Within ML-r2SCAN+rVV10, the neutral point defect Vac_Ca in orthorhombic CaGeO3 (Pmma, #51) (under calcium-rich conditions) is found to have a ΔE_f of 10.2 eV.
The neutral point defect Vac_O in tetragonal Ba7LaNb4Ta4O24 (P-42m, #111) (under oxygen-rich conditions) was studied in ML-DFT (r2SCAN), where its ΔE_f equals 6.6 eV.